ordered Sc0.25Al0.75N in Cm, point defect F(N) | ML-hybrid DFT (HSE06) (remark: further charges may be stable) | transition level ε(+1/0) measured from the VBM 3.7 eV
Sr3Ac2O6 in Cc, (010) surface, from the bulk band edges | ML-DFT (r2SCAN) | ionization energy 3.8 eV